ML-r²SCAN predicts that In<sub>4</sub>B<sub>2</sub>P<sub>3</sub>H<sub>3</sub>O<sub>15</sub> (P-1) (at 300 K) has a lattice thermal conductivity without isotope scattering of 1.22 W/m·K.

ML-r²SCAN predicts that LiRh<sub>3</sub>Au<sub>2</sub>Cl<sub>12</sub>F<sub>6</sub> (C2/c) (at 300 K) has a lattice thermal conductivity without isotope scattering of 1.27 W/m·K.

ML-r2SCAN+rVV10 predicts that AlP3 (Pm) (at 300 K) has a lattice thermal conductivity without isotope scattering of 19.4 W/m·K.

ML-r2SCAN+rVV10 gives GdBiSe3 (R3m) (temperature: 300) a direction-averaged phonon thermal conductivity of the isotopically pure crystal at 300 K from the Boltzmann transport equation with r2SCAN of 2.75 W/m·K.

ML-r²SCAN predicts that Ca<sub>2</sub>LaAgF<sub>8</sub> (P4/mmm) (at 300 K) has a lattice thermal conductivity without isotope scattering of 2.87 W/m·K.

ML-r2SCAN+rVV10 predicts that Be2Hg2Se3O (P3121) (at 300 K) has a lattice thermal conductivity without isotope scattering of 1.31 W/m·K.

ML-r²SCAN gives Cs2LiSc(BO3)2 (Pbcm) (at 300 K) a lattice thermal conductivity without isotope scattering of 1.21 W/m·K.

ML-r2SCAN+rVV10 gives Ag<sub>2</sub>KTaTe<sub>4</sub> (P-42m) a direction-averaged phonon thermal conductivity of the isotopically pure crystal at 300 K from the Boltzmann transport equation with r2SCAN of 0.66 W/m·K.

ML-r²SCAN gives BaCrO2(PO4) (P21/c) (at 300 K) a lattice thermal conductivity without isotope scattering of 1.45 W/m·K.

ML-r²SCAN predicts that AgPt<sub>2</sub>N<sub>4</sub> (P2/m) (temperature: 300) has a direction-averaged phonon thermal conductivity of the isotopically pure crystal at 300 K from the Boltzmann transport equation with r2SCAN of 15.7 W/m·K.

ML-r²SCAN predicts that ordered Ca<sub>2</sub>Sn<sub>0.5</sub>Ge<sub>0.5</sub>P<sub>2</sub> (P2<sub>1</sub>/m) (at 300 K) has a lattice thermal conductivity without isotope scattering of 2.40 W/m·K.

ML-r²SCAN predicts that ordered NaAl<sub>0.5</sub>Ga<sub>0.5</sub>AgH<sub>5</sub> (Pm) has a direction-averaged phonon thermal conductivity of the isotopically pure crystal at 300 K from the Boltzmann transport equation with r2SCAN of 1.18 W/m·K.